Surrogate-model predictions

Crystal & Method & Remark & Separation work [J/m²] \\
\hline
P63/mmc Mg(10-10) on R-3m Ba3P2O8(01-15) & estimated r2SCAN+rVV10 & this method failed a lab check: work of separation & 0.9 \\